# Learned estimates of DFT results (not first-principles results)

SrCuSbSeS2 (space group Pmn21) by ML-r²SCAN+rVV10 → hole effective mass mh* 2.00 m_0
K3Np2Te3O16 (space group No. 119) by ML-DFT (r2SCAN) → hole effective mass mh* 19.2 m_0
LiPtRhO4 (space group No. 74) by ML-DFT (r2SCAN) → hole effective mass mh* 3.5 m_0
InYVCl6 (space group No. 149) by ML-r²SCAN+U+rVV10 → hole effective mass mh* 7.1 m_0
Sr2SO5 (space group I4mm) by ML-DFT (r2SCAN) → hole effective mass mh* 2.43 m_0
Ac2CoMnO6 (space group No. 225) by ML-r²SCAN+U → hole effective mass mh* 0.82 m_0
CaC4O9 (space group No. 167) by ML-r²SCAN, averaged at 300 K, over all directions → mean hole effective mass mh* 9.9 m_0
Mn2HfSe4 (space group No. 10) by ML-r²SCAN+rVV10 → hole effective mass mh* 0.52 m_0
SrZnMo4O14 (space group No. 2) by ML-DFT (r2SCAN) → hole effective mass mh* 10.9 m_0
Ag3VO3Se (space group No. 161) by ML-DFT (r2SCAN) → hole effective mass mh* 1.30 m_0
C11H24La2O4 (space group No. 1) by ML-r²SCAN+rVV10 → hole effective mass mh* 7.3 m_0
Mn5Y3O12 (space group No. 88) by ML-r²SCAN+U → hole effective mass mh* 5.6 m_0
Tl2MnVF6 (space group No. 225) by ML-r²SCAN+U → hole effective mass mh* 22.2 m_0
Yb2NiZrO6 (space group No. 14) by ML-r²SCAN+U → hole effective mass mh* 6.1 m_0
Ce4US10 (space group No. 87) by ML-DFT (r2SCAN) → hole effective mass mh* 3.6 m_0
LiPbGaF6 (space group No. 149) by ML-DFT (r2SCAN) → hole effective mass mh* 1.19 m_0
AuGaSiO5 (space group No. 63) by ML-DFT (r2SCAN) → hole effective mass mh* 1.97 m_0
C2HK5N4 (space group No. 130) by ML-r²SCAN+rVV10 → hole effective mass mh* 5.7 m_0
Ca2HfSe4 (space group I4/mmm) by ML-r²SCAN+rVV10 → hole effective mass mh* 0.68 m_0
RaW3O10 (space group No. 14) by ML-DFT (r2SCAN) → hole effective mass mh* 5.3 m_0
NaCaBiCl6 (space group No. 163) by ML-r²SCAN+rVV10 → hole effective mass mh* 5.8 m_0
NaAg2AsO4 (space group No. 82) by ML-DFT (r2SCAN) → hole effective mass mh* 2.66 m_0
Pu6Ti7V3Cl40 (space group Pca21) by ML-r²SCAN+U+rVV10 → hole effective mass mh* 21.0 m_0
Na2MoSi4O12 (space group No. 15) by ML-DFT (r2SCAN) → hole effective mass mh* 5.3 m_0
NaScMnO3 (space group No. 63) by ML-r²SCAN+U → hole effective mass mh* 4.9 m_0
Ti4Be5In6Ge5N20 (space group No. 15) by ML-DFT (r2SCAN) → hole effective mass mh* 2.47 m_0
NH4SnOF3 (space group No. 111) by ML-r²SCAN+rVV10 → hole effective mass mh* 4.0 m_0
Ru5(TeO3)2(TeO4)(OH)4·2H2O (space group No. 11) by ML-r²SCAN+U → hole effective mass mh* 7.6 m_0
Hf3TiGe2N8 (space group P-1) by ML-DFT (r2SCAN) → hole effective mass mh* 1.00 m_0
GeSeO3 (space group No. 5) by ML-DFT (r2SCAN) → hole effective mass mh* 2.95 m_0
BiAuW2O8 (space group No. 12) by ML-r²SCAN+rVV10 → hole effective mass mh* 2.82 m_0
BaCe2ThZn2F18 (space group No. 64) by ML-r²SCAN+rVV10 → hole effective mass mh* 5.2 m_0